# Approximate values from a learned model for possibly hypothetical materials

compound & symmetry & system & theory & remark & result \\
\hline
La3RuSi & Pnma & - & ML-r2SCAN meta-GGA & - & plasma frequency 1.87 eV \\
rhombohedral NaPd$_4$As$_2$ & R$\bar{3}$m & - & ML-r²SCAN+rVV10 & - & formation energy per atom -0.41 eV atom⁻¹ \\
orthorhombic Sr$_2$Bi$_2$Se$_5$ & Pnma & (100) slab & ML-r2SCAN meta-GGA & - & valence band maximum below the vacuum level 5.37 eV \\
C & P63/mmc & dilute Sb solute & ML-r²SCAN+rVV10 & - & heat of solution ΔH$_{sol}$ from the pure element 7.29 eV \\
monoclinic Mg$_2$In$_2$Au$_4$SeS$_6$ & C2 & - & ML-HSE06 hybrid DFT & - & predicted band gap E$_g$ 2.46 eV \\
orthorhombic ZnAlSbSe & Pca2$_1$ & - & ML-r²SCANh & without LO-TO splitting & ω$_{max}$(Γ) 347 cm-1 \\
Ba2Ca2Sb2O & I4/mmm & - & ML-r²SCAN and r²SCAN+rVV10 & - & static dielectric constant κ 18.9 \\
crystalline RuTi gate on a-Al$_2$O$_3$, with 4.5 O/nm² at the interface & - & - & ML-r2SCAN meta-GGA & a learned potential made the glass; this method failed a lab check & effective work function (EWF) 4.25 eV \\
GaAs0.4375Sb0.5625/GaAs0.375Sb0.625 on GaAs(001) & - & - & ML-HSE06+SOC & this method failed a lab check & valence-band edge of GaAs$_{0.4375}$Sb$_{0.5625}$ above that of GaAs$_{0.375}$Sb$_{0.625}$ -0.08 eV \\
monoclinic Ba$_7$PbGa$_{32}$O$_{56}$ & C2 & - & ML-HSE06 hybrid DFT & - & predicted band gap E$_g$ 4.04 eV \\
Ga(010) on LaAlO3(11−20) (rhombohedral perovskite structure) & - & - & ML-r²SCAN+rVV10 with HSE06 band edges & - & Schottky barrier to the conduction band 1.45 eV \\
amorphous S74Sn26 oxide & - & - & ML-r²SCAN+rVV10 & a learned potential made the glass & modulus of elasticity in tension 49.1 GPa \\
amorphous Fe$_{51}$N$_{36}$Ta$_{13}$ & - & - & ML-r2SCAN meta-GGA & a learned potential made the glass & formation energy -0.18 eV atom⁻¹ \\
triclinic LiHf$_2$Ir$_2$CuSn$_2$ & P$\bar{1}$ & - & ML-HSE06 hybrid DFT & - & predicted band gap E$_g$ 0.78 eV \\
Cs3Rb2Te2AsO11 & P3 & - & ML-HSE06 hybrid DFT & - & predicted band gap E$_g$ 4.60 eV \\
Ag(001)/wurtzite-type AlN(10$\bar{1}$0) & - & - & ML-r²SCAN+rVV10 with HSE06 band edges & - & Schottky barrier to the conduction band 3.14 eV \\
amorphous As$_{12}$Ge$_{18}$Se$_{70}$ & - & - & ML-r²SCAN+rVV10 & a learned potential made the glass & formation energy -0.11 eV atom⁻¹ \\
K2SBr6 & I4/m & - & ML-r²SCAN+rVV10 & - & modulus of rigidity (G) 7.9 GPa \\
rhombohedral Sc$_3$Si$_2$ & R$\bar{3}$m & (01$\bar{1}$8) slab & ML-r2SCAN meta-GGA & - & electron work function 3.68 eV \\
tetragonal CaSe$_2$Al$_2$ & I4/mmm & - & ML-r2SCAN meta-GGA & - & predicted band gap E$_g$ 0.00 eV \\
monoclinic Ba$_3$Ga$_2$Si$_4$ & C2/m & - & ML-r2SCAN meta-GGA & - & K$_0$ 53 GPa \\
triclinic Y$_2$TmMo$_4$S$_8$ & P$\bar{1}$ & interchange of one S atom and one Tm atom, charge: 0 & ML-r²SCAN+rVV10 & - & antisite pair formation energy (nearby sites) 5.75 eV \\
Ni$_3$Ge/ZnO(10$\bar{1}$0) Schottky contact & - & - & ML-r2SCAN meta-GGA & - & specific interfacial energy 1.54 J m⁻² \\
tetragonal SnGe$_2$Si & I$\bar{4}$2d & (112) slab & ML-DFT (PBEsol) & - & surface energy 1.06 J m⁻² \\